Estimated by a model fitted to DFT

compound	symmetry	case	method	remark	result
monoclinic HfO2	-	complex of aluminum substituting for hafnium and potassium on the hafnium site	ML-HSE06	shallow levels aren't counted	-3/-4 level, VBM-referenced 2.5 eV
4H-SiC	P63mc	Ti on Si's site next to interstitial Na	ML-predicted HSE06	-	defect-pair binding energy for Ti_Si(-1) + Na_i(+1) → Ti_Si–Na_i(0) 0.93 eV